orthorhombic CaNiPu2N4 (space group Cmcm) by ML-DFT (r2SCAN) -> plasma frequency 1.25 eV